Values estimated by a neural network for known or invented materials.

[ML-HSE06 with spin–orbit coupling] Al0.25Ga0.75As/In0.5Ga0.5P on GaAs(110) (remark: this method failed a lab check): barrier height for electrons going from Al₀.₂₅Ga₀.₇₅As to In₀.₅Ga₀.₅P = -0.02 eV
[ML-HSE06 with spin–orbit coupling] interface of Ge₀.₂₈₁₂₅Si₀.₇₁₈₇₅ with GaP₀.₈₇₅As₀.₁₂₅ on a (001) Si substrate (remark: this method failed a lab check): barrier height for electrons going from Si₀.₇₁₈₇₅Ge₀.₂₈₁₂₅ to GaAs₀.₁₂₅P₀.₈₇₅ = 0.36 eV
[ML-HSE06 with spin–orbit coupling] interface of Ga₀.₃₇₅Al₀.₆₂₅As with Al₀.₈₁₂₅In₀.₁₈₇₅As on a (110) InP substrate (remark: this method failed a lab check): barrier height for electrons going from Al₀.₆₂₅Ga₀.₃₇₅As to In₀.₁₈₇₅Al₀.₈₁₂₅As = 0.16 eV
[ML-HSE06 with spin–orbit coupling] interface of Ge₀.₅₃₁₂₅Si₀.₄₆₈₇₅ with Ge₀.₂₈₁₂₅Si₀.₇₁₈₇₅ on a (001) Si₀.₉₆₈₇₅Sn₀.₀₃₁₂₅ substrate (remark: this method failed a lab check): barrier height for electrons going from Si₀.₄₆₈₇₅Ge₀.₅₃₁₂₅ to Si₀.₇₁₈₇₅Ge₀.₂₈₁₂₅ = -0.10 eV
[ML-HSE06 with spin–orbit coupling] MgSe/In0.6875Al0.3125As on InAs(001) (remark: this method failed a lab check): barrier height for electrons going from MgSe to In₀.₆₈₇₅Al₀.₃₁₂₅As = -0.88 eV
[ML-HSE06 with spin–orbit coupling] interface of Al₀.₆₂₅Ga₀.₃₇₅As₀.₀₆₂₅Sb₀.₉₃₇₅ with AlSb on a (001) In₀.₃₇₅Al₀.₆₂₅Sb substrate (remark: this method failed a lab check): barrier height for electrons going from Al₀.₆₂₅Ga₀.₃₇₅As₀.₀₆₂₅Sb₀.₉₃₇₅ to AlSb = 0.13 eV
[ML-HSE06 with spin–orbit coupling] interface of GaSb with Ga₀.₇₅In₀.₂₅Sb on a (001) InAs₀.₃₇₅P₀.₆₂₅ substrate (remark: this method failed a lab check): barrier height for electrons going from GaSb to In₀.₂₅Ga₀.₇₅Sb = -0.15 eV
[ML-HSE06 with spin–orbit coupling] In0.5Al0.5As0.3125P0.6875/AlAs0.9375Sb0.0625 on AlAs0.75Sb0.25(001) (remark: this method failed a lab check): barrier height for electrons going from In₀.₅Al₀.₅As₀.₃₁₂₅P₀.₆₈₇₅ to AlAs₀.₉₃₇₅Sb₀.₀₆₂₅ = -0.10 eV